Estimates for ideal, clean interfaces

ScSi(111) on top of cubic TaN(100) by ML-r²SCAN+rVV10 -> work of separation 2.3 J/m²
MgAg(100) on top of YSe(100) by ML-r²SCAN+rVV10 -> work of separation 1 J/m²
Ir(111)/rock salt-type LiF(110) stack by ML-r²SCAN+rVV10 (remark: this method failed a lab check: a work of adhesion's change between two substrates) -> work of separation 0.6 J/m²
SrIn₂P₂(0001) on top of TiS₂(0001) by ML-r²SCAN+rVV10 -> work of separation 1.2 J/m²
HfN(100) on top of MgSe₂(110) by ML-r²SCAN+rVV10 (remark: this method failed a lab check: work of separation) -> work of separation 2.1 J/m²
MgBe₂N₂(0001) on top of Ba₅Nb₄O₁₅(0001) by ML-r²SCAN+rVV10 -> work of separation 0.9 J/m²
P6/mmm AlB2(10-12) on P4/mbm Mo3B2(201) by ML-r²SCAN+rVV10 -> work of separation 3.7 J/m²
NbP(001) on top of ThGe(100) by ML-r²SCAN+rVV10 -> work of separation 2.9 J/m²
WB₂(0001) on top of LaOF(101) by ML-r²SCAN+rVV10 (remark: this method failed a lab check: work of separation) -> work of separation 1.5 J/m²
CrSi₂(10-10) on top of cubic C(110) by ML-r²SCAN+rVV10 -> work of separation 4.5 J/m²
Pnma Bi2S3(100) on Fm-3m K2PtCl6(110) by ML-r²SCAN+rVV10 -> work of separation 0.2 J/m²
P2/c YTaO4(010) on R-3m TlBiTe2(0001) by ML-r²SCAN+rVV10 -> work of separation 0.3 J/m²